Machine-learning estimates, not calculations

- PrCd(100) on titanium aluminum carbide 312 (0001): estimated r2SCAN+rVV10 work of separation (WoS) 2.7 J m⁻²
- I-4 Ni3P(110) on P42/mnm MgF2(100): estimated r2SCAN+rVV10 (remark: this method failed a lab check: work of separation) work of separation (WoS) 0.4 J m⁻²
- niobium(110) on TiPtGe(110): estimated r2SCAN+rVV10 (remark: this method failed a lab check: work of separation) work of separation (WoS) 3.9 J m⁻²
- Fm-3m ThP(100) on P63/mmc Ru(0001): estimated r2SCAN+rVV10 work of separation (WoS) 3.1 J m⁻²
- FeSi-structured rhodium silicide (001)/indium(101) interface: estimated r2SCAN+rVV10 (remark: this method has passed no lab check, and failed one on pairs that react) interfacial cleavage energy 1.7 J m⁻²
- P63/mmc Ti2AlC(0001) on Fm-3m LaH2(111): estimated r2SCAN+rVV10 work of separation (WoS) 2.2 J m⁻²
- V3B4(001) on SrSn(001): estimated r2SCAN+rVV10 work of separation (WoS) 2.1 J m⁻²
- Hf3Si2(110) on diplatinum silicide (101): estimated r2SCAN+rVV10 work of separation (WoS) 4.2 J m⁻²
- trigonal boria-structured boron oxide (01−11)/rhodium(001) interface: estimated r2SCAN+rVV10 (remark: this method failed a lab check: a work of adhesion's change between two substrates) interfacial cleavage energy 0.5 J m⁻²
- vanadium diboride (10-11) on nickel diantimonide (010): estimated r2SCAN+rVV10 work of separation (WoS) 1.3 J m⁻²
- Pm-3m Cu3Au(110) on I4/mcm Ni2B(211): estimated r2SCAN+rVV10 work of separation (WoS) 3.5 J m⁻²
- Pm-3m ScPt(111) on Fm-3m VH2(111): estimated r2SCAN+rVV10 work of separation (WoS) 2.3 J m⁻²
- ScRh3(110) on LaMg(111): estimated r2SCAN+rVV10 work of separation (WoS) 3.8 J m⁻²
- thorium monoselenide (100) on HfIr3(100): estimated r2SCAN+rVV10 work of separation (WoS) 3.7 J m⁻²
- LiPb(10-11) on gallium arsenide (100): estimated r2SCAN+rVV10 (remark: this method failed a lab check: work of separation) work of separation (WoS) 1.3 J m⁻²
- zinc(0001) on strontium pyrotantalate (010): estimated r2SCAN+rVV10 (remark: this method failed a lab check: work of separation) work of separation (WoS) 0.5 J m⁻²
- barium fluoride (110) on lanthanum zirconate (110): estimated r2SCAN+rVV10 work of separation (WoS) 0.7 J m⁻²
- platinum(110) on YAg(110): estimated r2SCAN+rVV10 work of separation (WoS) 4.6 J m⁻²
- tin(110) on Nb4O5(201): estimated r2SCAN+rVV10 work of separation (WoS) 1.2 J m⁻²
- HoTl(100) on aluminum phosphide (110): estimated r2SCAN+rVV10 (remark: this method failed a lab check: work of separation) work of separation (WoS) 2.1 J m⁻²
- B-type pentoxide-structured tantalum pentoxide (100)/nickel(001) interface: estimated r2SCAN+rVV10 (remark: this method failed a lab check: a work of adhesion's change between two substrates) interfacial cleavage energy 1.4 J m⁻²
- P63/mmc Cr2AlC(0001) on R-3m YOF(0001): estimated r2SCAN+rVV10 (remark: this method failed a lab check: work of separation) work of separation (WoS) 0.8 J m⁻²
- ThCu2P2(0001) on lithium arsenide (0001): estimated r2SCAN+rVV10 work of separation (WoS) 1 J m⁻²
- NbIr3(100) on Mo3Ga(100): estimated r2SCAN+rVV10 work of separation (WoS) 5 J m⁻²